Estimated by a model fitted to DFT

Task: estimate the surrogate hybrid DFT (HSE06) result for the Zr_Al–Fe_La center in rhombohedral lanthanum aluminate.
Answer: binding energy (> 0 is attractive) for neutral pair from neutral constituents 3.21 eV

Task: estimate the ML-hybrid DFT (HSE06) result for the v_Hf–Sb_Hf center in ordered Hf0.5Zr0.5O2 [Pc] (alloy in an ordered configuration).
Answer: binding energy (> 0 is attractive) for Sb_Hf (q = +1) + v_Hf (q = 0) -> (Sb_Hf–v_Hf) (q = +1) 0.33 eV

Q: What does estimated hybrid DFT (HSE06) give for the F_i–Ba_Zr center in m-zirconia?
A: The binding energy (> 0 is attractive) for EF at midgap is 0.47 eV.

Task: estimate the ML-hybrid DFT (HSE06) result for the Be_i–Se_Si center in diamond cubic silicon.
Answer: binding energy (> 0 is attractive) for neutral pair from neutral constituents 0.87 eV